In$_{0.5625}$Al$_{0.4375}$As$_{0.3125}$P$_{0.6875}$/ZnTe heterostructure, pseudomorphic on GaSb(001); ML-HSE06 with spin–orbit coupling (remark: this method failed a lab check); VBO (first layer − the second layer): -0.2 eV
CdPdPt10AuO (P-6m2); ML-DFT (r2SCAN); resistivity ρ at 300 K: 26 uOhm cm
rhodium silicide (Rh$_{2}$Si) (Pnma), (210) surface plane; ML-DFT (r2SCAN); specific surface energy: 2.0 J/m^2
scandium iron germanide (Sc$_{2}$FeGe$_{2}$) (C2/m); ML-DFT (r2SCAN); Drude plasma energy ħΩ_p: 1.3 eV
osmium iridium antimonide (OsIrSb$_{6}$) (C2/m); ML-r2SCAN+rVV10; heat of formation: -0.2 eV/atom
tungsten rhenium carbide (WRe$_{2}$C$_{2}$) (P6$_{3}$/mmc), V$_\text{Re}^{×}$, Re-rich; ML-DFT (r2SCAN); formation energy: 4.1 eV
Mg$_{4}$FeSn$_{6}$Ir$_{4}$Pt$_{9}$ (I$\bar{4}$3m); ML-DFT (r2SCAN); Drude plasma energy ħΩ_p: 3.0 eV
PdZn3 (I4132); ML-DFT (r2SCAN); shear modulus: 47 GPa
Si0.125Ge0.875/In0.1875Ga0.8125P on GaAs(001); ML-HSE06 with spin–orbit coupling (remark: this method failed a lab check); CBO (second layer − the first layer): 0.1 eV
ErAu2 on AlGaSb2(001); ML-DFT (r2SCAN); specific interfacial energy: 0.4 J/m^2
melt-quenched amorphous 64.7HfO$_{2}$·11B$_{2}$O$_{3}$·19.7SiO$_{2}$·4.6Al$_{2}$O$_{3}$; ML-r2SCAN+rVV10 (remark: a learned potential made the glass); Young's modulus: 111 GPa
melt-quenched amorphous Y$_{20}$Sb$_{28}$S$_{52}$; ML-r2SCAN+rVV10 (remark: a learned potential made the glass); dens.: 4.5 g/cm^3
β-(In$_{0.25}$Sc$_{0.75}$)$_{2}$O$_{3}$/β-(Al$_{0.75}$In$_{0.25}$)$_{2}$O$_{3}$ heterostructure, pseudomorphic on β-Al$_{0.5}$Ga$_{1.5}$O$_{3}$(010); an ML model of a dielectric-dependent hybrid with spin–orbit coupling (remark: this method failed a lab check); CBO (second layer − the first layer): -0.4 eV
barium bismuth oxide (BaBi$_{2}$O$_{6}$) (P$\bar{3}$1m); ML-DFT (r2SCAN); average linear thermal expansion coefficient at room temperature: 7 10⁻⁶/K
barium calcium lanthanum germanide (BaCa$_{4}$La$_{3}$Ge$_{12}$) (R$\bar{3}$), (01$\bar{1}$2) surface plane; ML-DFT (r2SCAN); fluorine adsorption energy calculated with the r²SCAN functional: -2.4 eV
bismuth magnesium iron oxide (BiMg$_{2}$FeO$_{6}$) (R3), (10$\bar{1}$4) surface plane, from the bulk band edges; ML-DFT (r2SCAN); valence band maximum below the vacuum level: 7.0 eV